# Learned estimates of DFT results for possibly hypothetical materials

We ran ML-hybrid DFT (HSE06) on Rb3Ta2Br9 (P63/mmc) and found that its ion-clamped dielectric constant is 3.81.
When a neutral O vacancy in SI2O6 (C2/c) (O-rich) is calculated with ML-DFT (r2SCAN), the formation enthalpy is 1.33 eV.
When KHfC3N5 (P-1) (300 K) is calculated with ML-r²SCAN+rVV10, the κ_lat without phonon-isotope scattering is 1.57 W m⁻¹ K⁻¹.
When In0.25Ga0.75As0.125Sb0.875/InxAl1−xAs (x = 0.3125) on a (001) GaAs substrate is calculated with ML-HSE06 + spin-orbit coupling (remark: this method failed a lab check), the conduction band step from In0.25Ga0.75As0.125Sb0.875 to In0.3125Al0.6875As is 0.22 eV.
We ran ML-hybrid DFT (HSE06) on the YAuGeS3(001) surface (Cmcm) (from the bulk band edges) and found that its ionization potential (IP) is 5.62 eV.
When a BexCa1−xO (x = 0.8)/Si3Ge gate stack is calculated with ML-r²SCAN with hybrid band edges (remark: a learned potential made the glass; this method failed a lab check), the conduction band step from Si3Ge to Be0.8Ca0.2O1 is 2.71 eV.
When Cd (10-10)/1L-InSe is calculated with ML-r²SCAN+rVV10, the Wad (unrelaxed) is 0.34 J m-2.
When the orthorhombic Na2S5 (110)/sulvanite-type Cu3VSe4 (110) heterointerface is calculated with ML-r²SCAN+rVV10 with HSE06 band edges, the valence band step from Cu3VSe4 to Na2S5 is -0.80 eV.
When the VTlB(0001) surface (R-3m) is calculated with ML-DFT (r2SCAN), the surface energy γ is 0.30 J m-2.
We ran ML-DFT (r2SCAN) on an amorphous SiO2–HfO2 dielectric stack incorporating a layer of In–Rb–O with cation fractions of 50% In and 50% Rb (remark: a learned potential made the glass; this method failed a lab check; the HfO2 is largely crystalline) and found that its ΔVt is -1.204 V.
We ran ML-r²SCAN+rVV10 with HSE06 band edges on trigonal Ag2F (10-10)/cubic MgSe2 (100) (remark: this method failed a lab check) and found that its φBn is 1.96 eV.
When La4AlGe2Au (Pnma) is calculated with ML-DFT (r2SCAN), the estimated energy gap is 0.00 eV.
We ran ML-DFT (r2SCAN) on Ba2Ca2Ga2PtS (Amm2) and found that its rigidity modulus is 17.0 GPa.
We ran ML-r²SCAN+U on PaVO5 (Pma2) (remark: without LO-TO splitting) and found that its highest optical phonon frequency at Γ is 923 cm-1.
When amorphous Sb30Ga19Si2Se49 is calculated with ML-r²SCAN+D3 (remark: a learned potential made the glass), the ΔE_form is -0.31 eV/atom.
When an O interstitial defect in Ag2GeTe2Se (Cmc21) (Δμ at the growth limit of lowest defect ΔHf) is calculated with ML-r²SCAN+rVV10 with HSE06 band edges (remark: further charges may be stable), the formation energy for EF in the middle of the band gap is 1.32 eV.
When a Mg-for-Y substitution in YOF (R-3m) (Δμ at the growth limit of lowest defect ΔHf) is calculated with ML-r²SCAN with HSE06 band edges (remark: further charges may be stable), the formation energy for EF in the middle of the band gap is 0.59 eV.
We ran ML-HSE06 + spin-orbit coupling on GaAs/HgxZn1−xS (x = 0.3125) on a (001) AlP substrate (remark: this method failed a lab check) and found that its conduction band step from GaAs to Hg0.3125Zn0.6875S is -0.60 eV.
We ran ML-r²SCAN+rVV10 with HSE06 band edges on the cubic C (110)/wolframite-type InNbO4 (110) heterointerface and found that its valence band step from InNbO4 to C is 2.08 eV.
We ran ML-DFT (r2SCAN) on the NiZn/AlN (0001) interface and found that its interfacial energy γ is 1.95 J m-2.
When the (010) surface of Sr5Au6 (Cmmm) is calculated with ML-DFT (r2SCAN), the WF is 2.38 eV.
When In0.0625Al0.9375P/CdS on GaAs(110) is calculated with ML-HSE06 + spin-orbit coupling (remark: this method failed a lab check), the conduction band step from In0.0625Al0.9375P to CdS is -0.61 eV.
When the (100) surface of Mn3Fe (Imm2) is calculated with ML-DFT (r2SCAN), the surface energy γ is 1.92 J m-2.
When SrBPO (R3m) is calculated with ML-HSE06 with spin-orbit coupling where it matters, over all directions, the electron effective mass m* is 0.42 m0.
When 30La2O3–32.9HfO2–12.9Al2O3–24.3SiO2 glass (mol%) is calculated with ML-r²SCAN+rVV10 (remark: a learned potential made the glass), the ρ is 5.94 g/cm³.
When a Ga vacancy in GaYS3 (Cc) is calculated with an ML model of the study of a defect (r²SCAN+rVV10, against HSE06's band edges, with one trapped carrier's self-interaction removed) (remark: further charges may be stable), the defect formation energy at mid-gap under the most favorable growth conditions is 1.59 eV.
When ScAuSn (F-43m) is calculated with ML-DFT (r2SCAN) (remark: without LO-TO splitting), the highest optical phonon frequency at Γ is 203 cm-1.
We ran ML-r²SCAN+rVV10 on 2L-NiS (remark: this method failed a lab check) and found that its work of separation W_sep is 0.454 J m-2.
We ran ML-DFT (r2SCAN) on Ca3Ti on amorphous SiO2 (remark: a learned potential made the glass) and found that its W_sep (unrelaxed) is 3.22 J m-2.
We ran ML-hybrid DFT (HSE06) on a Te-for-P substitution in CsSi3BP4 (C2) (remark: further charges may be stable) and found that its acceptor level (-1/0) above Ev is 1.82 eV.
We ran ML-DFT (r2SCAN) on Fe47B21Ti18Si14 glass (remark: a learned potential made the glass; the modulus is about 15% above a fully relaxed glass's) and found that its E is 179 GPa.
We ran ML-hybrid DFT (HSE06) on In2WN4 (Cmcm) and found that its estimated energy gap is 2.15 eV.